Learned estimates of DFT results for materials that may not exist (not simulated directly).

tetragonal In2Hg5S8 in I-4m2, temperature: 300; ML-r2SCAN+rVV10; isotopically pure average lattice thermal conductivity at 300 K (r2SCAN, BTE) 0.45 W m-1 K-1
monoclinic Cu2Ga4Ba3P6O26 in Pm, neutral V_O center, O-rich; ML-r2SCAN+U; E_f 3.15 eV
rhombohedral As2Te2Se in R-3m, F_Te center; an ML model of the study of a defect (r2SCAN+rVV10, against HSE06's band edges) (remark: further charges may be stable); energy of formation of the defect with the Fermi energy at the gap centre, in the growth limit that favours it 0.95 eV
monoclinic MnTaSi2 (30-2) surface in P21; ML-r2SCAN meta-GGA; work function φ 4.44 eV
tetragonal Sc2Al3Si5Ir10 in I-4m2; ML-r2SCAN meta-GGA; plasma frequency ω_p 3.70 eV
CdZn3Sn4N8 in P-4, As on Sn's site, in the growth that favours it most; ML-r2SCAN with HSE06 band edges (remark: further charges may be stable); formation energy for E_F in the middle of the band gap -0.05 eV
Rh alloyed with B (T = 550 K); ML-r2SCAN meta-GGA; free energy of grain boundary segregation -1.20 eV
YAu3S3 in P2/c; ML-HSE06+D3; ΔE_f -0.83 eV/atom